- MgZrSnO4 (P-1): ML-HSE06 hybrid DFT estimated band gap 2.79 eV
- NiBr2·6H2O (C2/m): ML-HSE06 hybrid DFT estimated band gap 5.00 eV